# Predictions of a model fitted to DFT for known or invented materials (not first-principles results)

| formula | symmetry | system | method | remark | result |
|---|---|---|---|---|---|
| GaN with an a-Ta0.6Ti0.4O2.3 overlayer | - | - | ML-r2SCAN with hybrid band edges | a learned potential made the glass; this method failed a lab check | electron barrier 0.97 eV |
| trigonal La2O3 (lanthanum sesquioxide) | No. 164 | (0001)-oriented surface | ML-RPBE | - | adsorption energy of N by RPBE 2.17 eV |
| Y2ZnTe4 | Pnma | - | ML-GW (G0W0 from HSE06) | - | estimated band gap 2.34 eV |
| LaGaO3–AgNbO3 heterointerface on a (001) BaTiO3 substrate | - | - | an ML model of a dielectric-dependent hybrid + SOC | this method failed a lab check | electron barrier from the first layer into the second -2.42 eV |
| orthorhombic CsDySb2TeSe4 | No. 62 | V_Te | ML-r2SCAN+rVV10 with HSE06 band edges | further charges may be stable; 4f levels left out | transition level above valence band (0/-1) 0.92 eV |
| orthorhombic AgSe2S3 | No. 71 | - | ML-r2SCAN+rVV10 | - | bulk modulus 44.3 GPa |
| I4/mmm Ba4Sb2O(001) on Pmn21 Cu3PSe4(010) | - | - | ML-r2SCAN+rVV10 with HSE06 band edges | - | valence offset (film less substrate) 0.73 eV |
| tetragonal LaNi2P2 | No. 139 | - | ML-r²SCAN | - | bulk modulus 114 GPa |
| orthorhombic Fr2VClBr5 | No. 44 | - | ML-HSE | - | estimated band gap 1.74 eV |
| monoclinic La6NiAu2N | No. 14 | - | ML-r²SCAN | - | formation energy -0.72 eV/atom |
| a-Ge14As20S66 | - | - | ML-HSE | a learned potential made the glass | estimated gap without tail states 3.00 eV |
| tetragonal Se5Ni2Sb | No. 140 | - | ML-r²SCAN | - | bulk modulus 39.3 GPa |